# Output of a DFT surrogate for real and hypothetical materials (not first-principles results)

[ML-DFT-r2SCAN] YbRhIn4 (Cmcm, No. 63): predicted band gap = 0.00 eV
[ML-r2SCAN+rVV10] C11H12N2OS (P-1, No. 2): hole mass = 8.0 m_e
[ML-DFT-r2SCAN] Y2MoRe3 (C2/m): shear modulus = 59 GPa
[ML-r2SCAN+rVV10] SrCdP2O7 (P21/c, No. 14) (remark: without LO-TO splitting): highest zone-center phonon = 1194 cm-1
[ML-RPBE] SrPd2Sb2(001) (P21/m, No. 11): adsorption energy of CH3 by RPBE = 0.98 eV
[ML-DFT-r2SCAN] BaSrZn4 (Immm): plasma frequency = 4.22 eV
[ML-r2SCAN+rVV10 with HSE06 band edges] ML BiOI contacted by CoSi2(111) (remark: this method failed a lab check): electron barrier = 0.06 eV
[ML-r2SCAN+rVV10] Ag(001) deposited on SrMoO4(112) (scheelite type) (remark: this method failed a lab check): work of separation = 0.59 J/m²
[ML-r2SCAN+rVV10 with HSE06 band edges] MgB9N(0001)/rhombohedral Al2O3(01-12), fit 2: valence offset (film less substrate) = 3.54 eV
[ML-r2SCAN+rVV10] bilayer TaFe2Te3 (remark: this method failed a lab check): work of separation = 0.340 J/m²
[ML-r2SCAN+U] Sr3YTmCr3O12 (C2/m): bulk modulus = 181 GPa
[ML-DFT-r2SCAN] YAgSnSe3 (Cmcm, No. 63): hole mass = 0.67 m_e
[ML-HSE06 with spin–orbit coupling] In0.25Ga0.75P/Al0.75Ga0.25As0.75Sb0.25 on GaAs(001) (remark: this method failed a lab check): electron barrier from the first layer into the second = -0.07 eV
[ML-r2SCAN+rVV10] bilayer TaMn2S2 (remark: this method failed a lab check): work of separation = 0.385 J/m²
[ML-DFT-r2SCAN] Ni2Be5(0001) (P6/mmm, No. 191): work function = 4.91 eV
[ML-RPBE] Fe5Co2 (R-3m), (11-20) surface: adsorption energy of N by RPBE = -0.62 eV
[an ML model of a dielectric-dependent hybrid with spin–orbit coupling] Sr0.5Pb0.5HfO3/PbZrO3 on KSbO3(001) (remark: this method failed a lab check): hole barrier from the first layer into the second = 0.05 eV
[ML-DFT-HSE06] Ba3ScCrO6 (R-3c, No. 167): electronic permittivity = 4.09
[ML-r2SCAN+rVV10 with HSE06 band edges] Ta(110) deposited on BeAl2O4(100) (olivine type): electron barrier = 4.34 eV
[ML-r2SCAN+rVV10] film of Nb3B4(011) on CuInSe2(101) (remark: this method failed a lab check): work of separation = 2.63 J/m²
[an ML model of the study of adsorption in HSE06+D4 (starting from r2SCAN's structures)] Ga8BPd12C3(102) (P4mm, No. 99): adsorption energy of H by HSE06+D4 = -0.76 eV
[ML-DFT-HSE06] glassy lanthanum silicon tantalum oxynitride (La0.42Si0.38Ta0.2O1.108N0.521) (remark: a learned potential made the glass): predicted gap with tail states = 3.91 eV
[ML-DFT-HSE06] CuFAsO6 (P-31c, No. 163): predicted band gap = 0.32 eV
[ML-DFT-r2SCAN] lanthanum tantalate (P2/c, No. 13) (remark: without LO-TO splitting): highest zone-center phonon = 803 cm-1
[ML-r2SCAN+rVV10] film of tetragonal YSi2(001) on PbS(100), fit 2 (remark: this method failed a lab check): work of separation = 0.69 J/m²
[ML-r2SCAN+rVV10] Ga2Pt2O7(021) (Pmmn, No. 59): ionization potential = 6.62 eV
[ML-DFT-r2SCAN] glassy Al0.95Si0.05Ox (remark: a learned potential made the glass): static dielectric constant = 8.3
[ML-r2SCAN+rVV10 with HSE06 band edges] YInO3(10-10)/Si(100): valence offset (film less substrate) = -2.88 eV
[ML-r2SCAN with HSE06's shift] glassy Mg0.35Zn0.34Ge0.26Si0.05O1.31 (remark: a learned potential made the glass; this method failed a lab check): predicted Tauc gap = 3.61 eV
[ML-DFT-r2SCAN] amorphous Si68La32 oxide (remark: a learned potential made the glass): predicted gap with tail states = 4.55 eV
[ML-r2SCAN+rVV10 with HSE06 band edges] ML phosphorene contacted by Co(10-10) (remark: this method failed a lab check): electron barrier = 0.61 eV
[ML-DFT-r2SCAN] zirconium (P6/mmm, No. 191), manganese dissolved at low concentration: heat of solution from its element = 0.37 eV